ML-r2SCAN+rVV10 with HSE06 band edges predicts that ML PdSe2 contacted by In(101) (remark: this method failed a lab check) has an electron barrier of 0.61 eV.
ML-r2SCAN+rVV10 with HSE06 band edges predicts that ML WSSe (Se side down) contacted by HfSiS (remark: this method failed a lab check) has an electron barrier of 1.48 eV.
ML-r2SCAN+rVV10 with HSE06 band edges gives ML GeSe contacted by ZrC(100) (remark: this method failed a lab check) an electron barrier of 1.08 eV.
ML-r2SCAN+rVV10 with HSE06 band edges gives monolayer WSi2N4 on Td-WTe2 (remark: this method failed a lab check) an electron barrier of 1.58 eV.
ML-r2SCAN+rVV10 with HSE06 band edges gives ML PtS2 contacted by Pt3Sn(111) (remark: this method failed a lab check) an electron barrier of 1.05 eV.
ML-r2SCAN+rVV10 with HSE06 band edges predicts that ML PtTe2 contacted by Td-MoTe2 (remark: this method failed a lab check) has an electron barrier of 0.85 eV.
ML-r2SCAN+rVV10 with HSE06 band edges predicts that ML MoSe2 contacted by Cd(10-10) (remark: this method failed a lab check) has an electron barrier of 0.55 eV.
ML-r2SCAN+rVV10 with HSE06 band edges predicts that monolayer MoSi2N4 on CuZn(110) (remark: this method failed a lab check) has an electron barrier of 0.86 eV.